Nb3 O16 V3 Zn4(101) slab (Pca2₁), from the bulk band edges by ML-r²SCAN+U -> ionization potential (IP) 5.18 eV
interface between ZrIr₃ and diamond (100) by ML-r2SCAN meta-GGA -> interface energy per unit area 4.08 J m⁻²
Ca1 Cl1 O4 Re1(11-20) slab (P6₃cm) by ML-r2SCAN meta-GGA -> ionization potential (IP) 7.96 eV
BaMg4Sc4Te11 (Pnnm) by ML-r²SCAN and r²SCAN+rVV10 -> static relative permittivity 19.2
amorphous (Al₂O₃)₀.₅₆₂(GeO₂)₀.₂₉₇(ZrO₂)₀.₁₄₁ by ML-r²SCAN+rVV10 (remark: a learned potential made the glass) -> mass density 3.77 g/cm^3
Ca1 Cu1 S2 Se1 Y1 (Cmcm) by ML-HSE06 hybrid DFT -> electronic dielectric constant 5.86
Th3Ge2 (P4/mbm) by ML-r2SCAN meta-GGA -> estimated band gap E_g 0.00 eV
Cu1 O4 Rh1 Sn1 (C2/m), at 300 K by ML-r2SCAN meta-GGA -> k_L (no isotope scattering) 8.9 W/mK
monolayer SnSe on CuZn(110) by ML-r²SCAN+rVV10 with HSE06 band edges (remark: this method failed a lab check) -> n-type SBH 0.76 eV
La2Ti3Ni12Pt (P6/mmm) by ML-r2SCAN meta-GGA -> electrical resistivity at 300 K 38.0 micro-ohm cm
Ca1 Na1 O4 P1 (P-1) by ML-r²SCAN+U -> bulk elastic modulus 72 GPa
amorphous Sc55Si45 oxynitride with 23% N by ML-r2SCAN meta-GGA (remark: a learned potential made the glass) -> formation energy per atom (ΔE_f) -2.85 eV/atom
F40 Sn7 Tc3 Tl3 (P1) by ML-HSE06 hybrid DFT -> estimated band gap E_g 3.24 eV
Ga2 Ni2 Y1 (Pm) by ML-r2SCAN meta-GGA -> plasma frequency 4.28 eV
copper (111) on top of antifluorite-type lithium oxide (110) by ML-r²SCAN+rVV10 (remark: this method failed a lab check) -> interfacial work of separation 1.05 J m⁻²
β-(AlₓGa₁₋ₓ)₂O₃ (x = 0.375)–β-Al₀.₅In₀.₂₅Ga₁.₂₅O₃ heterointerface, strained to β-Al₀.₅In₀.₅GaO₃ (001) by an ML model of a dielectric-dependent hybrid+SOC (remark: this method failed a lab check) -> E_v(β-Al₀.₇₅Ga₁.₂₅O₃) - E_v(β-Al₀.₅In₀.₂₅Ga₁.₂₅O₃) -0.07 eV